Surrogate-model predictions for known or invented materials (not simulated directly):

amorphous La2O3-doped Sc2O3 (16 mol% La2O3); ML-r2SCAN+rVV10 (remark: a learned potential made the glass); Young's modulus (Y) 125 GPa
amorphous Hf49La30Al21 oxide; ML-r2SCAN+rVV10 (remark: a learned potential made the glass); Young's modulus (Y) 117 GPa
amorphous CaO-HfO2-ZrO2 (molar ratio 49:45:6); ML-r2SCAN+rVV10 (remark: a learned potential made the glass); Young's modulus (Y) 103 GPa
amorphous TeO2-Bi2O3 (molar ratio 85.7:14.3); ML-r2SCAN+rVV10 (remark: a learned potential made the glass); Young's modulus (Y) 42.0 GPa
amorphous Co52B45Nb3; ML-r2SCAN meta-GGA (remark: a learned potential made the glass; the modulus is about 15% above a fully relaxed glass's); Young's modulus (Y) 232 GPa
amorphous Fe63Co19P18; ML-r2SCAN meta-GGA (remark: a learned potential made the glass; the modulus is about 15% above a fully relaxed glass's); Young's modulus (Y) 151 GPa
amorphous Ge54Sr29B17 oxynitride with 39% N; ML-r2SCAN+rVV10 (remark: a learned potential made the glass); Young's modulus (Y) 69 GPa
amorphous Lu2O3-doped SiO2 (13.6 mol% Lu2O3); ML-r2SCAN+rVV10 (remark: a learned potential made the glass); Young's modulus (Y) 72 GPa